Machine-learning estimates, not calculations

crystal, theory, remark, work of separation [J/m²]
ZrMo₂(110)/YGa₂(0001), surrogate r²SCAN+rVV10, -, 3.5
Fd-3m Bi2Ru2O7(100) on P4/mmm TlAlF4(001), surrogate r²SCAN+rVV10, this method failed a lab check: work of separation, 0.9
Nb₃B₄(001)/CoSn₂(100), surrogate r²SCAN+rVV10, -, 2.93
ScRh₃(111)/Cu(100), surrogate r²SCAN+rVV10, -, 3.59
InP(111)A/KPrS₂(0001), surrogate r²SCAN+rVV10, -, 0.4
Au(110)/NbSb₂(201̄), surrogate r²SCAN+rVV10, -, 1.78
Pt3Sn(111) on HfSi(210) (FeB structure), surrogate r²SCAN+rVV10, "this method has passed no lab check, and failed one on pairs that react", 3.47
Au(111)/SnSe(111) (Cmcm), surrogate r²SCAN+rVV10, this method failed a lab check: work of separation, 0.98
Ca₃AsN(100)/LiZnN(110), surrogate r²SCAN+rVV10, -, 1.4
Cr₂AlC(0001)/Mo₃Ga(100), surrogate r²SCAN+rVV10, -, 5.19
HgF₂(111)/Ca₄Bi₂O(001), surrogate r²SCAN+rVV10, -, 2.33
Ccce AuSn4(001) on Pm-3m LaSn3(111), surrogate r²SCAN+rVV10, -, 1.23
VIr₃(111)/Y₂C(0001), surrogate r²SCAN+rVV10, -, 3.86
P4/mmm PdHg(101) on R-3m Ba2PCl(0001), surrogate r²SCAN+rVV10, this method failed a lab check: work of separation, 0.46
Ir(111) in contact with Ta₂Si(101), surrogate r²SCAN+rVV10, "this method has passed no lab check, and failed one on pairs that react", 5.07
Pd₃S(110)/KAs(001), surrogate r²SCAN+rVV10, this method failed a lab check: work of separation, 1.2
SnF₃(100)/NaI(100), surrogate r²SCAN+rVV10, -, 0.35
V₃Ge(100)/LiC(101), surrogate r²SCAN+rVV10, this method failed a lab check: work of separation, 1.69
Ti₂AlC(0001)/CuInO₂(112̄0), surrogate r²SCAN+rVV10, this method failed a lab check: work of separation, 4.13
B(101̄1)/hexagonal MoS₂(0001), surrogate r²SCAN+rVV10, -, 1.2
SrMg(110)/MnF₂(100), surrogate r²SCAN+rVV10, this method failed a lab check: work of separation, 2.12
CuAu₃(111)/HfTe₃(001), surrogate r²SCAN+rVV10, -, 0.99
K(110) in contact with SnO₂(100), surrogate r²SCAN+rVV10, this method failed a lab check: a work of adhesion's change between two substrates, 1.44
DyH₂(110)/Ti₆O(0001), surrogate r²SCAN+rVV10, -, 2.2